* Y$_{3}$Mg$_{2}$Ir$_{2}$TaZn in Amm2: ML-r²SCAN reflectivity for light of wavelength 450 nm 53.8 %
* Ge$_{6}$ScO in P$\bar{1}$: ML-r²SCAN reflectivity for light of wavelength 450 nm 46.4 %
* La$_{2}$Co$_{2}$AlSn$_{3}$ in Cm: ML-r²SCAN reflectivity for light of wavelength 450 nm 47.6 %
* SrScPd$_{2}$P$_{2}$ in P$\bar{3}$m1: ML-r²SCAN reflectivity for light of wavelength 450 nm 39.0 %
* SnBi$_{2}$Sb$_{3}$S$_{3}$ in P$\bar{6}$2m: ML-r2SCAN+rVV10 reflectivity for light of wavelength 450 nm 57.0 %
* ScPt$_{2}$Cu$_{6}$ in C2/m: ML-r²SCAN reflectivity for light of wavelength 450 nm 54.4 %
* YHfNi$_{2}$ in P4/mmm: ML-r²SCAN reflectivity for light of wavelength 450 nm 40.9 %
* V$_{2}$SiC in P6$_{3}$/mmc: ML-r²SCAN reflectivity for light of wavelength 450 nm 44.5 %